These calculated values have been blurred a little, so none is exact

When a barium dopant on a hafnium site (Ba_{Hf}) in monoclinic hafnium oxide is calculated with approximate HSE06 hybrid DFT (remark: the host may rearrange around Ba_Hf(+1); a lower state of Ba_Hf(+1) may be missing; the host may rearrange around Ba_Hf(0)), the ε(+/0) − Ev is 0.77 eV.